- tetragonal Ta8Mn9Fe3Si16 (P4/mmm): ML-r2SCAN+rVV10 shear modulus of elasticity 149 GPa
- orthorhombic In2Sr3Zn2 (Cmmm): ML-r²SCAN formation energy from the elements -0.38 eV per atom
- cubic niobium carbide (NbC) (Fm-3m), (100) facet: an ML model of the study of adsorption in HSE06 (starting from r2SCAN+rVV10's structures) HSE06 adsorption energy of H 0.30 eV
- amorphous Ta55Si30Ti15 oxide: ML-r²SCAN (remark: a learned potential made the glass) static relative permittivity 12.8
- gallium arsenide/InAlAs (31.25% In) heterojunction on GaAs0.25Sb0.75(001): ML-HSE06 + SOC (remark: this method failed a lab check) conduction band offset (In0.3125Al0.6875As relative to GaAs) 0.61 eV
- CaBi2 on ZnS(001): ML-r2SCAN with HSE06 band edges (remark: this method failed a lab check) Schottky barrier Φ_n 0.91 eV
- Sn-ended zirconium tin carbide (0001) covered by palladium(001): ML-r2SCAN+rVV10 (remark: this method failed a lab check) interface separation energy 3.98 J/m^2
- (110) tetragonal CdBeS2 surface (I-42d): an ML model of the study of adsorption in HSE06+D4 (starting from r2SCAN's structures) CO adsorption energy (HSE06+D4) -0.62 eV
- hexagonal Cs2Se2 (P-62m), substitutional Ti impurity at the Se site, in the growth that favours it most: ML-r2SCAN+rVV10 with HSE06 band edges (remark: further charges may be stable) defect formation energy with E_F halfway between the VBM and CBM 4.15 eV
- In0.4375Ga0.5625As0.9375Sb0.0625/Al0.75Ga0.25As0.3125Sb0.6875 on Al0.5625Ga0.4375Sb(001): ML-HSE06 + SOC (remark: this method failed a lab check) conduction band offset (Al0.75Ga0.25As0.3125Sb0.6875 relative to In0.4375Ga0.5625As0.9375Sb0.0625) 1.15 eV
- Sc2Fe3Si (P63/mmc), (10-12) surface: an ML model of the study of adsorption in HSE06+D4 (starting from r2SCAN's structures) N* adsorption energy ΔE_ads (hybrid DFT, HSE06+D4) -2.04 eV
- (211) orthorhombic Cs2ZnTe2 surface (Ibam): ML-r²SCAN E_vac − E_VBM 3.57 eV
- rhombohedral ordered CaTe0.25S0.75 (R3m): ML-r²SCAN high-frequency dielectric constant 3.55
- Nb3CuCl7 (P3m1): ML-r2SCAN+rVV10 shear modulus of elasticity 20.0 GPa
- (320) orthorhombic Na3P14 surface (Aea2): ML-r²SCAN E_vac − E_VBM 4.78 eV
- amorphous Si68Ta17Y15 oxynitride with 18% N: ML-HSE (remark: a learned potential made the glass) estimated E_g (with band tails) 4.07 eV
- germanium/SiGe (71.875% Ge) heterojunction on AlAs0.6875P0.3125(001): ML-HSE06 + SOC (remark: this method failed a lab check) conduction band offset (Si0.28125Ge0.71875 relative to Ge) -0.07 eV
- orthorhombic Rh6PdPt5 (Immm): ML-r²SCAN intrinsic resistivity at 300 K 13.4 μΩ·cm
- rhombohedral ZnCd2O3 (R-3m), Cd vacancy hopping, ion charge: 2, path: the easiest: ML-r2SCAN on a learned potential's paths barrier height for migration 0.79 eV
- amorphous La0.52Si0.48O1.38N0.24: ML-r2SCAN+rVV10 (remark: a learned potential made the glass) formation energy E_f -3.15 eV per atom
- monolayer palladium disulfide on a platinum(111) electrode: ML-r2SCAN+rVV10 work of adhesion W_adh for rigid separation 1.49 J/m^2
- tetragonal Rb2LaNb2O7I (P4/mmm): ML-HSE high-frequency dielectric constant 3.90
- YPdBN (Cc), (10-1) surface: ML-r²SCAN γ_surf 1.37 J/m^2
- magnetoplumbite-type lead hexaaluminate: ML-r2SCAN+U estimated band gap 4.71 eV
- Zn4Si10O23F2 (C2), (201) surface: ML-r²SCAN E_vac − E_VBM 7.41 eV
- double-layer AsS2O5(OH): ML-r2SCAN+rVV10 (remark: this method failed a lab check) separation energy per unit area 0.225 J/m^2
- monoclinic Pt4Cu5Ag (P2/c): ML-r²SCAN plasma frequency 5.72 eV
- (01-13) trigonal CoNi6Al surface (P3m1): ML-RPBE RPBE ΔE_ads(*Cl) -1.05 eV
- Hf12Sc3Sb3N5 (P4/m): ML-r²SCAN bulk modulus K 148 GPa
- amorphous K85N15 at 1.967 g/cm³: ML-r2SCAN+rVV10 (remark: a learned potential made the glass) Young's modulus (Y) 18.1 GPa
- cubic KNaCr4S8 (F-43m): ML-r²SCAN shear modulus of elasticity 16.6 GPa
- orthorhombic SnICl (Pnma): ML-r2SCAN+rVV10 bulk modulus K 16.1 GPa